Estimates for ideal, clean interfaces

## fcc Cu(111) on a CsCl-type TbZn(111) substrate
estimated r2SCAN+rVV10 results
interfacial work of separation: 2.7 J/m^2

## cubic LaCd(110) on a hexagonal WN(10-12) substrate
estimated r2SCAN+rVV10 results
interfacial work of separation: 3 J/m^2

## SnSe(111) [Cmcm] on a cubic AlSb(110) substrate
estimated r2SCAN+rVV10 results
interfacial work of separation: 0.6 J/m^2

## rhombohedral MgPdF6(01-12) on an orthorhombic Gd3GaO6(110) substrate
estimated r2SCAN+rVV10 results
interfacial work of separation: 2.7 J/m^2

## cubic LaPt2(110) on a D03 LaMg3(110) substrate
estimated r2SCAN+rVV10 results
interfacial work of separation: 2.7 J/m^2

## Pnma FeB(110) on Fm-3m Pd(110)
estimated r2SCAN+rVV10 results
interfacial work of separation: 3.9 J/m^2

## cubic ThN(100) on a monoclinic TaAs2(20-1) substrate
estimated r2SCAN+rVV10 results
interfacial work of separation: 2.4 J/m^2

## cubic MgTe2(100) on a tetragonal KInTe2(110) substrate
estimated r2SCAN+rVV10 results
interfacial work of separation: 0.3 J/m^2